According to ML-HSE06+D3, barium imide (R3m) has an estimated band gap E_g of 2.39 eV. According to ML-DD-RSH-CAM with spin-orbit coupling, AgMg2AlS4 (Pmn21) has an estimated band gap E_g of 4.78 eV. According to ML-DFT-HSE06, RbBa2PaS5 (Cc) has an estimated band gap E_g of 2.84 eV. According to ML-DFT-HSE06, Nb7Te12 (C2/m) has an estimated band gap E_g of 0.00 eV. At the ML-DFT-HSE06 level, AgSnVS4 (Imma) shows an estimated band gap E_g of 1.14 eV. According to ML-DFT-HSE06, Li2CrF7 (C2/c) has an estimated band gap E_g of 2.46 eV. According to ML-HSE06+D3, SiTeSe (P21/c) has an estimated band gap E_g of 2.42 eV. At the ML-DFT-HSE06 level, CaGdOs2V2O2 (P21/m) shows an estimated band gap E_g of 0.00 eV. At the ML-DFT-HSE06 level, MgMn4Al2O12 (C2) shows an estimated band gap E_g of 3.63 eV. At the ML-DFT-HSE06 level, LiAg3Al4Te8 (Imma) shows an estimated band gap E_g of 1.28 eV. At the ML-DFT-HSE06 level, KAg(HF2)2 (I222) shows an estimated band gap E_g of 4.80 eV. At the ML-DFT-HSE06 level, Na2InSbSe4 (P2/m) shows an estimated band gap E_g of 0.90 eV. At the ML-DFT-HSE06 level, Cu4NiBi4Rh2Au (Pm) shows an estimated band gap E_g of 0.00 eV. At the ML-DFT-HSE06 level, NiMn2S3 (P21/m) shows an estimated band gap E_g of 0.14 eV. At the ML-DFT-HSE06 level, Ga7N7H3Cl3 (Pmn21) shows an estimated band gap E_g of 3.49 eV. At the ML-GW (G0W0 from r²SCAN) level, BeSiSb2 (C222) shows an estimated band gap E_g of 0.99 eV. At the ML-DFT-HSE06 level, C24I28Ni2 (P-1) shows an estimated band gap E_g of 2.17 eV. At the ML-DD-RSH-CAM with spin-orbit coupling level, Zn2TeI2 (R-3m) shows an estimated band gap E_g of 2.10 eV. At the ML-DFT-HSE06 level, La4InSnO (Cmcm) shows an estimated band gap E_g of 0.00 eV. According to ML-DFT-HSE06, BaSrMo2O8 (I-4m2) has an estimated band gap E_g of 5.52 eV. According to ML-PBE0, CaLu2O4 (Cmcm) has an estimated band gap E_g of 5.44 eV. At the ML-DFT-HSE06 level, ZnSi2O5 (P21) shows an estimated band gap E_g of 5.90 eV. According to ML-HSE06 with spin-orbit coupling, CdBi2 (P-3m1) has an estimated band gap E_g of 0.00 eV. According to ML-DFT-HSE06, Rb2ZrI6 (Fm-3m) has an estimated band gap E_g of 2.50 eV. At the ML-DFT-HSE06 level, Ca6Ga8P2PdO24 (Cm) shows an estimated band gap E_g of 3.26 eV. At the ML-DFT-HSE06 level, CsAgCrCl6 (C2) shows an estimated band gap E_g of 1.64 eV. At the ML-DFT-HSE06 level, Mn6V16Ag18Te9S27 (P2) shows an estimated band gap E_g of 0.95 eV. At the ML-DFT-HSE06 level, Bi2TiO5 (Cmc21) shows an estimated band gap E_g of 3.93 eV. At the ML-HSE06+D3 level, CuTaS3 (Pc) shows an estimated band gap E_g of 1.07 eV. According to ML-DFT-HSE06, Co(NH3)5F2·NH3 (P21) has an estimated band gap E_g of 4.34 eV. According to ML-DFT-HSE06, Rb3Sc(BO3)2 (P-3m1) has an estimated band gap E_g of 4.37 eV. According to ML-DFT-HSE06, CsFeH3 (Cmmm) has an estimated band gap E_g of 2.29 eV.